# Predictions of a model fitted to DFT for possibly hypothetical materials (not calculations)

According to ML-HSE06 + SOC, the interface of In0.625Al0.375As0.625Sb0.375 with InAs (substrate: GaSb(001)) (remark: this method failed a lab check) has an electron barrier from In0.625Al0.375As0.625Sb0.375 into InAs of -0.63 eV. At the ML-r2SCAN meta-GGA level, the (100) face of BaTaVO6 (C2/m) shows an ionization energy of 6.78 eV. At the ML-r²SCAN and r²SCAN+rVV10 level, Li12Ge2S5 (R-3m) shows a total (electronic + ionic) dielectric constant of 11.9. According to ML-r²SCAN+rVV10 with HSE06 band edges, lithium-site manganese (Mn_Li) in LiBaAs (P-6m2) (in the growth regime where the defect forms most readily) (remark: further charges may be stable) has a ΔHf (EF = E_VBM + Eg/2) of 0.11 eV. At the ML-HSE06 hybrid DFT level, TlCuTc2O8 (C2/m) shows an estimated band gap of 1.24 eV. At the ML-r2SCAN meta-GGA level, Ac2Pt2O7 (Fd-3m) shows a total (electronic + ionic) dielectric constant of 16.0. According to ML-r²SCAN with HSE06 band edges, Si on Al's site in Ca3Al2As4 (C2/c) (remark: further charges may be stable) has a (1+/0) level relative to the valence band maximum of 1.40 eV. At the ML-r2SCAN meta-GGA level, Ba4SbTe3 (Pm-3m) shows an electron-phonon resistivity at 300 K of 72 uOhm cm. At the ML-r²SCAN+rVV10 level, LiH9C5O2 (P21/c) shows an estimated band gap of 5.62 eV. According to ML-r²SCANh, K2EuNb5O15 (Cm) has a ΔHf of -2.95 eV atom⁻¹. At the ML-HSE06 hybrid DFT level, TiBiBO5 (Pnma) shows a total (electronic + ionic) dielectric constant of 32.4. At the ML-r2SCAN meta-GGA level, TiNiAu2 (Fm-3m) shows an estimated band gap of 0.00 eV. At the ML-GGA-PBEsol level, the (0001) face of Ti2GaGe6 (P63/m) shows a work function of 4.47 eV. At the ML-r²SCAN+U+rVV10 level, Ca2ScWO6 (P21/c) shows an estimated band gap of 1.21 eV. According to ML-r2SCAN meta-GGA, Al3GaN4 (Cm) has an estimated band gap of 4.12 eV. According to ML-r²SCAN+U, FeRh15O24 (P1) has a shear modulus μ of 95 GPa. According to ML-GGA-PBEsol, SrMn3As3 (P63/m) has a shear modulus μ of 37.1 GPa. According to ML-r2SCAN meta-GGA, Be3CoNi8 (I4) has a ΔHf of -0.15 eV atom⁻¹. At the ML-HSE06 hybrid DFT level, amorphous Ge53Sb17S26Te4 (remark: a learned potential made the glass) shows an estimated bandgap without tail states of 1.46 eV. According to ML-r2SCAN meta-GGA, CaY6Sn9Mo6Rh7 (Cmm2) has an estimated band gap of 0.00 eV. At the ML-r2SCAN meta-GGA level, BaFe6Cr2Te6 (P-1) shows a bulk modulus B of 42.2 GPa. According to ML-r2SCAN meta-GGA, amorphous Sb65Y27La8 oxynitride with 31% N (remark: a learned potential made the glass) has an estimated electronic gap counting tail states of 2.28 eV. According to ML-r²SCAN+rVV10 with HSE06 band edges, tetragonal SrMoO4(101) on a trigonal Rb2PtC2(10-10) substrate has a hole barrier from SrMoO4 into Rb2PtC2 of -3.81 eV. At the ML-r2SCAN meta-GGA level, the (La_Au + Au_La) defect complex in La4FeAu2S10 (Pbcm) (charge: 0) shows an antisite pair formation energy (nearby sites) of 2.32 eV.